Estimated by a model fitted to DFT

1T-PtTe2(0001) with an AlB2-type ThNi2(0001) overlayer was studied in ML-predicted r²SCAN+rVV10, where its ideal work of separation (W_sep) equals 2.38 J/m^2.
α-Ga(100) with a hexagonal LaCu2(0001) overlayer was studied in ML-predicted r²SCAN+rVV10, where its ideal work of separation (W_sep) equals 2.51 J/m^2.
Within ML-predicted r²SCAN+rVV10, t-HfO2(001) with a wurtzite CuI(11-20) overlayer is found to have an ideal work of separation (W_sep) of 0.26 J/m^2.
rhombohedral RbLaO2(0001) with a tetragonal Nb4O5(201) overlayer was studied in ML-predicted r²SCAN+rVV10 (remark: this method failed a lab check: work of separation), where its ideal work of separation (W_sep) equals 0.34 J/m^2.
Within ML-predicted r²SCAN+rVV10, orthorhombic Ti6Ge5(011) with an orthorhombic WTe2(001) overlayer is found to have an ideal work of separation (W_sep) of 1.26 J/m^2.
Within ML-predicted r²SCAN+rVV10, cubic KBr(100) with a tetragonal CuGaSe2(110) overlayer is found to have an ideal work of separation (W_sep) of 0.22 J/m^2.
Within ML-predicted r²SCAN+rVV10, Fd-3m YRh2(100) on Fm-3m Na2Te(110) (remark: this method failed a lab check: work of separation) is found to have an ideal work of separation (W_sep) of 1.15 J/m^2.
Within ML-predicted r²SCAN+rVV10, C49 HfGe2(010) with an orthorhombic LaRh(111) overlayer is found to have an ideal work of separation (W_sep) of 2.63 J/m^2.
orthorhombic LaLuO3(001) with an orthorhombic Y3Ge5(001) overlayer was studied in ML-predicted r²SCAN+rVV10 (remark: this method failed a lab check: work of separation), where its ideal work of separation (W_sep) equals 1.2 J/m^2.
CoAl(110) in contact with Ta-ended ε-TaN-type TaN(0001) was studied in ML-predicted r²SCAN+rVV10 (remark: this method has passed no lab check, and failed one on pairs that react), where its separation work equals 5.27 J/m^2.
Ce(111) on NiSi2(110) (fluorite structure) was studied in ML-predicted r²SCAN+rVV10 (remark: this method has passed no lab check, and failed one on pairs that react), where its separation work equals 3.02 J/m^2.
cubic K2SnCl6(111) with a hexagonal YSF(0001) overlayer was studied in ML-predicted r²SCAN+rVV10, where its ideal work of separation (W_sep) equals 0.37 J/m^2.
P6/mmm LaCu2(10-10) on Im-3m Li(111) was studied in ML-predicted r²SCAN+rVV10, where its ideal work of separation (W_sep) equals 1.98 J/m^2.
Within ML-predicted r²SCAN+rVV10, face-centered cubic Pb(100) with a CrB-type TaB(010) overlayer is found to have an ideal work of separation (W_sep) of 2.98 J/m^2.
cubic BP(110) with a CsCl-type YAg(111) overlayer was studied in ML-predicted r²SCAN+rVV10 (remark: this method failed a lab check: work of separation), where its ideal work of separation (W_sep) equals 2.25 J/m^2.
Within ML-predicted r²SCAN+rVV10, Im-3m Na(110) on Pm-3m LaPd3(110) is found to have an ideal work of separation (W_sep) of 1.69 J/m^2.